Compound, Space group, Case, Theory, Remark, Result
Ca3Ga2Ge3, Pnma, -, ML-r²SCAN, -, formation energy -0.62 eV/atom
CsCuNpS3, Cmcm, -, ML-r2SCAN+rVV10, -, electron effective mass 3.5 m_e
N11Ti9, P4/mmm, -, ML-r²SCAN, -, formation energy -1.72 eV/atom
"SiTiYOxNy glass (Si:Ti:Y = 40:39:21, O:N = 85:15)", -, -, ML-r²SCAN, a learned potential made the glass, formation energy -2.85 eV/atom
Ba4Cr3Co9Bi6P2, Pmn21, -, ML-r²SCAN, -, bulk modulus 55 GPa
monolayer WS2 on VS2, -, -, ML-r2SCAN+rVV10, -, unrelaxed work of separation 0.32 J/m²
Si0.32Al0.32La0.22Y0.14O1.66 glass, -, -, an ML model of a learned potential, -, density 3.94 g/cm³
CMn2PZr, Cm, -, ML-r²SCAN, -, estimated band gap 0.00 eV
Nb0.68Zr0.32O2.34 glass, -, -, ML-r2SCAN+rVV10, a learned potential made the glass, Young's modulus 86 GPa
Cr2O3(0001)/AgCd2GaS4(100) junction, -, -, ML-r2SCAN+rVV10 with HSE06 band edges, -, valence offset (film less substrate) -0.60 eV
In2MgP4Si, Pmn2_1, "neutral vacancy on the phosphorus sublattice, μ_P at the P-rich limit", ML-r²SCAN, -, formation energy 3.10 eV
Ag3MnS2, I4_132, -, ML-r²SCAN, -, hole mass 1.27 m_e
Ca2Mg3Ni2, C2/m, -, ML-r²SCAN, -, bulk modulus 44.1 GPa
B3K2O24P6Ra3Rb, C2/c, -, ML-HSEsol, -, static dielectric constant 7.6
AgGeS7Y3, P6_3, "neutral vacancy on the sulfur sublattice, μ_S at the S-rich limit", ML-r2SCAN+rVV10, -, formation energy 1.78 eV
LaMgNbB2As2, Cm, -, ML-r²SCAN, -, shear modulus 62 GPa